Learned estimates of DFT results for real and hypothetical materials (not calculations)

We ran ML-r2SCAN on Hf₃Cr₂Mn₇ (R-3m, No. 166) and found that its ρλ product along the best axis is 18.2 ×10⁻¹⁶ Ω m².

We ran ML-r2SCAN on Y2MgSb2P6Pt5 (C2/m) and found that its ρλ product along the best axis is 37.7 ×10⁻¹⁶ Ω m².

When Mg₂Ag₉In (R-3m, No. 166) is calculated with ML-r2SCAN, the ρλ product along the best axis is 11.4 ×10⁻¹⁶ Ω m².

When NiTa2Ir3 (Cmmm) is calculated with ML-r2SCAN, the ρλ product along the best axis is 9.7 ×10⁻¹⁶ Ω m².

When CaIn₂Au (I4/mmm, No. 139) is calculated with ML-r2SCAN, the ρλ product along the best axis is 13.0 ×10⁻¹⁶ Ω m².

We ran ML-r2SCAN on Sc₂CoNi₂B₂Rh₃ (Pm, No. 6) and found that its ρλ product along the best axis is 16.9 ×10⁻¹⁶ Ω m².

When Zr₂Co₁₂P₇ (P-6, No. 174) is calculated with ML-r2SCAN, the ρλ product along the best axis is 39.0 ×10⁻¹⁶ Ω m².

We ran ML-r2SCAN on S2PtZn2 (Amm2) and found that its ρλ product along the best axis is 65.9 ×10⁻¹⁶ Ω m².

We ran ML-r2SCAN on La12MgGe5 (Immm) and found that its ρλ product along the best axis is 37.7 ×10⁻¹⁶ Ω m².

When YRh₂Cu₄ (I4/mmm, No. 139) is calculated with ML-r2SCAN, the ρλ product along the best axis is 12.0 ×10⁻¹⁶ Ω m².

When V₄Zn₂Ga (R-3m, No. 166) is calculated with ML-r2SCAN, the ρλ product along the best axis is 16.9 ×10⁻¹⁶ Ω m².

When CoRu₂Si₂ (I4/mmm, No. 139) is calculated with ML-r2SCAN, the ρλ product along the best axis is 9.3 ×10⁻¹⁶ Ω m².

We ran ML-r2SCAN on La2Zn4CoNi2Pt2 (Amm2) and found that its ρλ product along the best axis is 17.7 ×10⁻¹⁶ Ω m².

When MgZnIn4 (C2/c) is calculated with ML-r2SCAN, the ρλ product along the best axis is 10.4 ×10⁻¹⁶ Ω m².

We ran ML-r2SCAN on Rh6ZnAl5 (Cmmm) and found that its ρλ product along the best axis is 20.5 ×10⁻¹⁶ Ω m².

We ran ML-r2SCAN on Ta₄Mn₄Co₅Cu (P-1, No. 2) and found that its ρλ product along the best axis is 20.4 ×10⁻¹⁶ Ω m².

We ran ML-r2SCAN on Sc₁₅Ta₃Cu₂₀Sn₄ (P4/mmm, No. 123) and found that its ρλ product along the best axis is 16.3 ×10⁻¹⁶ Ω m².

When Zn4Ir2Si (R-3m) is calculated with ML-r2SCAN, the ρλ product along the best axis is 10.4 ×10⁻¹⁶ Ω m².

We ran ML-r2SCAN on Fe₉Si₆Ir₄Ru₃Pt₂ (P6₃/mmc, No. 194) and found that its ρλ product along the best axis is 17.6 ×10⁻¹⁶ Ω m².

When BiPt₂O₄ (I4₁/a, No. 88) is calculated with ML-r2SCAN, the ρλ product along the best axis is 17.0 ×10⁻¹⁶ Ω m².

When TlCu₂Sb₂O₄Se₂ (Pnnm, No. 58) is calculated with ML-r2SCAN+rVV10, the ρλ product along the best axis is 32.5 ×10⁻¹⁶ Ω m².

We ran ML-r2SCAN on Nb₂Rh₃Pd₂ (R-3m, No. 166) and found that its ρλ product along the best axis is 14.0 ×10⁻¹⁶ Ω m².

When Mg₂CoRh₉ (P4/mmm, No. 123) is calculated with ML-r2SCAN, the ρλ product along the best axis is 8.0 ×10⁻¹⁶ Ω m².

When LaLi₃Al₂ (C2/m, No. 12) is calculated with ML-r2SCAN, the ρλ product along the best axis is 22.0 ×10⁻¹⁶ Ω m².